ML estimates for materials that may not exist (not simulated directly):

compound & space group & theory & remark & estimated E_g [eV] \\
\hline
ZnGe7Te8 & #225 & ML-HSE06 & - & 0.18 \\
SrPa6FeI6Br14 & #141 & ML-HSE06 & - & 1.03 \\
CrMoO6 & #6 & ML-HSE06 & - & 2.98 \\
ordered LiSr0.5Ca0.5As & #164 & ML-HSE06 & - & 1.51 \\
Na8CdIn6TiS16 & #10 & ML-DD-r2SCANH with spin-orbit coupling & - & 2.12 \\
TlScGeCl6 & #149 & ML-HSE06 & - & 4.14 \\
Yb2Te2O7 & #227 & ML-HSE06 & - & 1.77 \\
TlNHF & #4 & an ML model of an optimally tuned hybrid with spin-orbit coupling & - & 2.24 \\
Bi2HgO4Br & P4/mmm & ML-HSE06 & - & 0.00 \\
MgV4O8F4 & P1 & ML-HSE06 & - & 2.53 \\
Ca4SbPO & #107 & ML-HSE06 & - & 1.83 \\
Pb6F5Cl2N & #14 & ML-HSE06 & - & 3.07 \\
Zn2CdSnTe5 & #227 & ML-HSE06 & - & 0.00 \\
Cs3Tl4Br8 & #12 & ML-HSE06 & - & 0.05 \\
AgAs15O40 & #5 & ML-GW (G0W0 from HSE06) & - & 3.31 \\
Mg2Ga3Tc2RuO13 & P-1 & ML-evGW0 & - & 1.31 \\
NiRhF5 & #15 & ML-HSE06 & - & 3.16 \\
FeHgPt2O6 & Cmmm & ML-HSE06 & - & 1.15 \\
YSrAlS4 & Imma & ML-HSE06 & - & 1.67 \\
SrMgFe4O8 & #162 & ML-HSE06 & - & 4.31 \\
Nb3MoSe8 & #14 & ML-HSE06 & - & 0.00 \\
Cs2LiCaBr5 & Cmc21 & ML-HSE06 & - & 5.55 \\
Hf3MnB8O20 & #176 & ML-HSE06 & - & 3.30 \\
nickel(II) metavanadate (NiV2O6) & #166 & ML-HSE06 & - & 3.39 \\
Fe7CuIr16O48 & #157 & ML-HSE06 & - & 0.00 \\
CsTh3AlIn3Ag5Te9 & #6 & ML-HSE06 & - & 0.42 \\
RaCrF6 & #148 & ML-HSE06 & - & 3.06 \\
Ag3CuS3 & P21/m & ML-HSE06 & - & 0.00 \\
Dy3CuSiSe7 & #173 & ML-HSE06 & 4f levels left out & 2.36 \\
AlCoH12C20O6 & #139 & ML-HSE06 & - & 3.84 \\
MgCd11Zn4S16 & I-42m & ML-HSE06 & - & 2.44 \\
magnesium selenide (MgSe) & #205 & ML-HSE06 & - & 3.04 \\